All results below come from a machine-learned surrogate that estimates what the named method would give; none is a calculation or measurement. Some random noise has been added.

Evaluating the relaxed separation work for an overlayer of Nb(110) on tetragonal zirconia-type ZrO2(101) with N impurities at 5.9e14 cm⁻² at the buried interface (remark: not checked against measurements) with ML-predicted r2SCAN gives about 1.5 J/m2.
According to ML-predicted HSE06, the defect-pair binding energy (all species neutral, positive for attraction) for the nearest-neighbour configuration of a single O atom replacing Ge and O occupying one Ge site in germanium equals 1.42 eV.
If you need the segregation energy for a single Al interstitial at the interface of Si(110) with an overlayer of FeCo2Si (remark: an idealized interface), ML-predicted r2SCAN gives -4.0 eV.
Result for an extra vanadium atom between lattice sites placed at the Eu-on-Si(001) interface (remark: an idealized interface), ML-predicted r2SCAN level, segregation energy (minimum dopant energy over interface sites minus its energy within the semiconductor): about -2.6 eV.
Q: What is the ML-predicted r2SCAN+rVV10 interfacial work of separation (both surfaces relaxed, impurity retained by the one that binds it more strongly) for Ti-ended Ti3AlC2(0001) (312 MAX structure) coated with Ni(111), with P at a coverage of 0.50 ML at the boundary (remark: this method has passed no lab check, and failed one on pairs that react)? A: 4.4 J/m².
Modelling a single Te atom replacing Si at the interface of Si(001) with an overlayer of VGe2 (remark: an idealized interface) with ML-predicted r2SCAN, one finds that the interface segregation energy (lowest-energy interface site minus semiconductor bulk site) is -2.18 eV.
At the ML-predicted HSE06 level, the defect-defect binding energy for Ta on the B sublattice and vanadium substituting for B on neighbouring sites in zinc-blende BAs (remark: all defects neutral) is 1.6 eV.
The ML-predicted r2SCAN value of the segregation energy (minimum dopant energy over interface sites minus its energy within the semiconductor) for Sb at a site normally held by Si at the SiGe(110) face beneath a layer of ErSb (remark: an idealized interface) is about -1.9 eV.
Question: For SiGe, ordered as zinc blende (the real alloy is random) with the F_i defect sitting right next to Mg at a site normally held by Ge, what is the neutral-pair binding energy (positive when the pair is more stable than its separate neutral parts) in ML-predicted HSE06? Answer: 2.2 eV.
